Estimated by a model fitted to DFT

Calculations on KBr(001) with a Cu3Au(111) overlayer with estimated r2SCAN+rVV10 (remark: this method failed a lab check: a work of adhesion's change between two substrates) yield an ideal work of separation of 0.45 J m⁻².

Calculations on HfGeO4(001) with a Pb(001) overlayer with estimated r2SCAN+rVV10 (remark: this method failed a lab check: a work of adhesion's change between two substrates) yield an ideal work of separation of 0.44 J m⁻².